At the ML-r2SCAN+D3 level, a-Ge29Si7Se64 (remark: a learned potential made the glass) shows an estimated energy gap excluding band tails of 1.69 eV.

According to ML-r2SCAN meta-GGA, a-(SiO2)0.824(Y2O3)0.1(Al2O3)0.076 (remark: a learned potential made the glass) has an estimated energy gap including band tails of 4.76 eV.

According to ML-r2SCAN meta-GGA, a-(Ga2O3)0.57(Sc2O3)0.24(La2O3)0.19 (remark: a learned potential made the glass) has an estimated energy gap including band tails of 3.68 eV.

At the ML-r2SCAN meta-GGA level, a-Si0.85Ti0.15O1.405N0.396 (remark: a learned potential made the glass) shows an estimated energy gap including band tails of 2.15 eV.

According to ML-HSE06 hybrid DFT, amorphous Se57Ti43 oxynitride with 35% N (remark: a learned potential made the glass) has an estimated energy gap including band tails of 2.75 eV.

At the ML-r2SCAN meta-GGA level, amorphous Sb81Al19 oxide (remark: a learned potential made the glass) shows an estimated energy gap including band tails of 2.47 eV.

According to ML-HSE06 hybrid DFT, amorphous Al45Ge44Ta11 oxide (remark: a learned potential made the glass) has an estimated energy gap including band tails of 4.90 eV.

At the ML-r2SCAN+D3 level, a-As17Te34S49 (remark: a learned potential made the glass) shows an estimated energy gap excluding band tails of 1.35 eV.